These calculated values have been blurred a little, so none is exact

HfZrO4 in Pc, vacancy left by a missing Hf atom and an empty O lattice site on neighbouring sites, an ordered alloy by approximate HSE06 (remark: the host may rearrange around v_Hf–v_O(+1); the host may rearrange around v_Hf–v_O(0)) => CBM-referenced depth of ε(+1/0) 4.85 eV
InGaZnO4 in P2/m, Al on Ga's site next to interstitial O, an ordered alloy by approximate HSE06 => distance of the +1/0 level below the conduction band 2.78 eV